Properties predicted by machine learning for real and hypothetical materials (not calculations)

[ML-r2SCAN+rVV10] CdZnMg4Se6 (P-1) (remark: without LO-TO splitting): top optical phonon = 309 cm⁻¹
[ML-r2SCAN+rVV10] Ag2SrCaAs2 (P-3m1) (remark: without LO-TO splitting): top optical phonon = 204 cm⁻¹